Estimates, from a fitted model

For each compound: ML-estimated temperature of fusion [kelvin]; ML-estimated atomic volume [Å³]; ML-estimated bulk modulus K [GPa]; ML-estimated highest Γ-point phonon frequency [meV]
InAl | 584, 21.5, 54, 27
dysprosium monoselenide | 2468, 23.2, 80, 22
Be$_{2}$BaP$_{2}$ (P$\bar{3}$m1) | 1895, 18.50, 66, 69
H$_{5}$NCl$_{2}$ | 423, 11.89, 15, 350
KCl0.25Br0.75 | 982, 34.8, 16, 18
europous bromide | 1044, 31.8, 29, 18
FeSr$_{2}$Cl$_{6}$ | 943, 25.1, 32, 35
Cu$_{3}$NdS$_{3}$ | 1423, 18.01, 76, 40